Machine-learning estimates, not calculations

crystal; method; remark; result
F-43m GaSb(110) on Fd-3m Si(110); ML-r2SCAN+rVV10; -; ideal work of separation (W_sep) 1.61 J/m^2
CuS (0001) grown on MgAl2Se4 (0001); ML-r2SCAN+rVV10; this method failed a lab check: work of separation; ideal work of separation (W_sep) 0.51 J/m^2
BiOI (001) grown on CaCd2Sb2 (0001); ML-r2SCAN+rVV10; -; ideal work of separation (W_sep) 0.31 J/m^2
Cu (100) grown on TiB2 (0001); ML-r2SCAN+rVV10; -; ideal work of separation (W_sep) 4.67 J/m^2
HoTe (100) grown on ScF3 (110); ML-r2SCAN+rVV10; this method failed a lab check: work of separation; ideal work of separation (W_sep) 0.78 J/m^2
Ti9Se2 (010) grown on Zr9S2 (001); ML-r2SCAN+rVV10; -; ideal work of separation (W_sep) 2.79 J/m^2
NiSb2 (010) grown on KYS2 (0001); ML-r2SCAN+rVV10; this method failed a lab check: work of separation; ideal work of separation (W_sep) 0.31 J/m^2
Ti (0001) grown on CaGa4O7 (20-1); ML-r2SCAN+rVV10; this method failed a lab check: work of separation; ideal work of separation (W_sep) 3.78 J/m^2
CoPt (001) grown on Hf5Si3 (10-10); ML-r2SCAN+rVV10; -; ideal work of separation (W_sep) 5.28 J/m^2
InAs (110) grown on tetragonal ZrO2 (100); ML-r2SCAN+rVV10; -; ideal work of separation (W_sep) 0.73 J/m^2
Nb(110) on Mo2C(110) (ζ-Fe2N structure); ML-r2SCAN+rVV10; this method has passed no lab check, and failed one on pairs that react; separation work 4.52 J/m^2
Pmmn Cu3Al(021) on Im-3m Mo(110); ML-r2SCAN+rVV10; -; ideal work of separation (W_sep) 3.8 J/m^2
Nb3Ge (100) grown on K (100); ML-r2SCAN+rVV10; -; ideal work of separation (W_sep) 1.1 J/m^2
Cmcm NiB(110) on F-43m CuBr(110); ML-r2SCAN+rVV10; this method failed a lab check: work of separation; ideal work of separation (W_sep) 1.47 J/m^2
TaO2 (100) grown on Y2C (10-14); ML-r2SCAN+rVV10; -; ideal work of separation (W_sep) 1.73 J/m^2
TiN(001) on O-ended PdCoO2(0001) (delafossite structure); ML-r2SCAN+rVV10; this method has passed no lab check, and failed one on pairs that react; separation work 3.63 J/m^2